Rough figures, taken from calculations and perturbed at random.

Approximate r²SCAN predicts the vacancy–solute binding energy (positive values indicate attraction) for vacancy-assisted diffusion of substitutional Mn on Au sites in fcc Au to be about 0.1 eV.
Question: For the H interstitial adjacent to the H interstitial (H_i–H_i) in α-quartz SiO2 (P3221, trigonal) (remark: H_i–H_i(+2) is lower with its parts further apart), what is the ε(0/2+) − Ev in approximate r²SCAN? Answer: about 2.11 eV.
For vacancy-assisted diffusion of substitutional Pt on Mo sites in bcc Mo, the approximate r²SCAN migration barrier for 3D percolation is 1.37 eV.
We report the approximate r2SCAN+rVV10 with HSE06 band edges conduction band offset Ec(In2Se3-oct) − Ec(InSe) for In2Se3-oct/InSe bilayer as about -1.03 eV.
Within the approximate r²SCAN approximation, the solute segregation energy ΔE_seg referenced to a bulk-like site in Si for the Si0.5Ge0.5/Si(001) heterojunction with Ga on an interfacial Ge or Si site (0.84 × 10¹⁴ atoms per square centimeter) (remark: the alloy is an ordered stand-in) takes the value -0.26 eV.
